Surrogate-model predictions

At the ML-HSE06 hybrid DFT level, hafnium-site tungsten complexed with oxygen-site carbon (W_Hf–C_O) in monoclinic hafnium oxide (remark: shallow levels aren't counted) shows a (1-/2-) level relative to the valence band maximum of 4.77 eV.